These calculated values have been blurred a little, so none is exact

Formula & Space group & System & Functional & Remark & Result \\
\hline
SiC & P63mc & Au migration by the interstitial mechanism, 4H, charge +1 & approximate hybrid DFT (HSE06) & - & migration barrier in the (0 0 1) plane 0.98 eV \\
polar orthorhombic HfO2 & Pca21 & strontium dopant on a hafnium site complexed with a nitrogen dopant on an oxygen site & approximate hybrid DFT (HSE06) & - & E_bind for (N_O–Sr_Hf)′ formed from N_O• + Sr_Hf′′ (energy cost of separating the pair) 0.82 eV \\
rhombohedral LaAlO3 & R-3c & missing aluminum atom complexed with a calcium dopant on a lanthanum site & approximate hybrid DFT (HSE06) & the host may rearrange around Ca_La–v_Al(0) & E(0/−4) - E_VBM 1.76 eV \\
monoclinic ZrO2 & - & tantalum dopant on a zirconium site complexed with a silicon dopant on a zirconium site & approximate hybrid DFT (HSE06) & - & E_bind for (Si_Zr–Ta_Zr)• formed from Si_Zr× + Ta_Zr• (energy cost of separating the pair) 0.11 eV \\
GaP & F-43m & sulfur diffusing interstitially, zinc-blende, neutral & approximate hybrid DFT (HSE06) & - & three-dimensional migration energy 0.62 eV \\
zinc-blende GaAs & - & gallium on the arsenic site complexed with arsenic on the gallium site & approximate hybrid DFT (HSE06) & - & E_bind for (As_Ga–Ga_As)′′ formed from As_Ga× + Ga_As′′ (energy cost of separating the pair) 1.69 eV \\
2H-MoS2 & P63/mmc & N on S's site next to W on Mo's site & approximate hybrid DFT (HSE06) & - & E(0/−1) - E_VBM 0.8 eV \\
SrTiO3 & I4/mcm & diffusion of oxygen-site sulfur via oxygen vacancies, tetragonal, +2 charge state & approximate DFT (r2SCAN) & - & three-dimensional migration energy 0.77 eV \\
WS2 & P63/mmc & boron diffusing interstitially, bulk 2H, -1 charge state & approximate DFT (r2SCAN) & - & migration barrier in the (0 0 1) plane 1.13 eV \\
BN & P63/mmc & chromium diffusing interstitially, hexagonal, +1 charge state, unpaired electrons: 5 & approximate hybrid DFT (HSE06) & - & migration barrier in the (0 0 1) plane 0.09 eV \\
monoclinic Ga2O3 & - & tin dopant on a gallium site complexed with a hafnium dopant on a gallium site & approximate hybrid DFT (HSE06) & - & E_bind for Fermi level at the host's own trapped hole's level (energy cost of separating the pair) -0.54 eV \\
Mo & Im-3m & B migration by the interstitial mechanism, bcc & approximate DFT (r2SCAN) & - & three-dimensional migration energy 1.31 eV \\
β-Si3N4 & P63/m & missing nitrogen atom complexed with a phosphorus dopant on a silicon site & approximate hybrid DFT (HSE06) & P_Si–v_N can rearrange into a lower defect & E_bind for (P_Si–v_N)′′′ formed from P_Si′ + v_N′′ (energy cost of separating the pair) 2.67 eV \\
HfZrO4 & Pc & N on O's site next to Sr on Hf's site, an ordered alloy & approximate hybrid DFT (HSE06) & - & E_bind for (N_O–Sr_Hf)′ formed from N_O• + Sr_Hf′′ (energy cost of separating the pair) 0.86 eV \\
zinc-blende InP & F-43m & tin dopant on an indium site complexed with a carbon dopant on a phosphorus site & approximate hybrid DFT (HSE06) & - & E_bind for neutral pair from neutral constituents (energy cost of separating the pair) 1.97 eV \\
sinoite (Si2N2O) & - & missing oxygen atom complexed with a carbon dopant on a nitrogen site & approximate hybrid DFT (HSE06) & - & E_bind for (C_N–v_O)′ formed from C_N′ + v_O× (energy cost of separating the pair) -0.08 eV \\
α-quartz SiO2 & P3221 & As on Si's site next to B on Si's site & approximate hybrid DFT (HSE06) & - & E(+1/0) - E_VBM 0.59 eV \\
hexagonal La2O3 & P-3m1 & yttrium dopant on a lanthanum site complexed with a silicon dopant on a lanthanum site & approximate hybrid DFT (HSE06) & Si_La–Y_La(-1) has rearranged away from the named sites; the host may rearrange around Si_La–Y_La(-1); a level of Y_La(-1) may be missing & E_bind for Fermi level at the conduction band minimum (energy cost of separating the pair) 0.04 eV \\
BAs & F-43m & carbon diffusing interstitially, zinc-blende, neutral, unpaired electrons: 2 & approximate DFT (r2SCAN) & If the spin changes on the way, to 0 unpaired electrons, the barrier in r2SCAN could be as low as 0.84 eV; If the spin changes on the way, to 0 unpaired electrons, the barrier in HSE06 could be as low as 0.78 eV & three-dimensional migration energy 1.41 eV \\
InGaZnO4 & P2/m & Hf on In's site next to Hf on In's site, an ordered alloy & approximate hybrid DFT (HSE06) & - & E_bind for (Hf_In–Hf_In)•• formed from Hf_In• + Hf_In• (energy cost of separating the pair) -0.27 eV \\
w-AlN & - & missing nitrogen atom complexed with a scandium dopant on an aluminum site & approximate hybrid DFT (HSE06) & - & E_bind for (Sc_Al–v_N)• formed from Sc_Al× + v_N• (energy cost of separating the pair) 0.22 eV \\
Y3Al5O12 & Ia-3d & Ti migration by the interstitial mechanism, garnet, charge +4 & approximate DFT (r2SCAN) & In r2SCAN a form with the displaced host atom further from the guest, or the host further rearranged, lies up to 0.2 eV below the lowest compact form & three-dimensional migration energy 1.43 eV \\
α-SnO & - & missing tin atom complexed with a fluorine dopant on an oxygen site & approximate hybrid DFT (HSE06) & - & E_bind for (F_O–v_Sn)′ formed from F_O• + v_Sn′′ (energy cost of separating the pair) 1.01 eV \\
wurtzite GaN & P63mc & Mn on Ga's site next to a vacancy of N & approximate hybrid DFT (HSE06) & - & E_bind for (Mn_Ga–v_N)••• formed from Mn_Ga•• + v_N• (energy cost of separating the pair) -0.04 eV \\